Surrogate-model predictions

Formula	Theory	Remark	Work of separation [J/m²]
interface between Be(0001) and Ta-terminated tungsten carbide-structured TaN(101̄2)	estimated r²SCAN+rVV10	this method has passed no lab check, and failed one on pairs that react	3.4
Pmmn Cu3Sn(100) on Pm-3m Pd3Sn(111)	estimated r²SCAN+rVV10	-	2.89
film of rhombohedral InF₃(0001) on corundum-type Mg₄Nb₂O₉(0001)	estimated r²SCAN+rVV10	-	1.84
P63/mmc Cr2AlC(0001) on P63/mmc Mg(0001)	estimated r²SCAN+rVV10	-	2.94
film of hexagonal Sr(101̄1) on MAX-phase Ti₂AlN(0001)	estimated r²SCAN+rVV10	-	1.92
film of cubic CsH(100) on trigonal CaCd₂P₂(0001)	estimated r²SCAN+rVV10	-	0.63
film of tetragonal TmOI(001) on cubic Cs₂PbCl₆(100)	estimated r²SCAN+rVV10	-	0.15
film of Chevrel-phase Mo₃Te₄(011̄2) on cubic BN(110)	estimated r²SCAN+rVV10	this method failed a lab check: work of separation	0.28
film of hexagonal ZrNi₃(101̄0) on hexagonal perovskite Ba₅Ta₄O₁₅(0001)	estimated r²SCAN+rVV10	this method failed a lab check: work of separation	1.47
film of tetragonal BaTe₂(101) on tetragonal BiOI(001)	estimated r²SCAN+rVV10	-	0.27
Cmcm VB(010) on Cmce CoGe2(111)	estimated r²SCAN+rVV10	-	3.61
film of tetragonal RbN₃(001) on cubic Li₂Se(110)	estimated r²SCAN+rVV10	-	0.64
P4/mbm Hf3Ge2(110) on P-6m2 WC(10-11)	estimated r²SCAN+rVV10	-	4.27
P63/mmc Hf(10-11) on I-42m Cu2CdSnS4(001)	estimated r²SCAN+rVV10	this method failed a lab check: work of separation	3.1
film of tetragonal BAsO₄(100) on cubic Ag₂O(100)	estimated r²SCAN+rVV10	-	0.83
film of tetragonal TiAl(001) on stannite Ag₂ZnSnS₄(001)	estimated r²SCAN+rVV10	this method failed a lab check: work of separation	3.51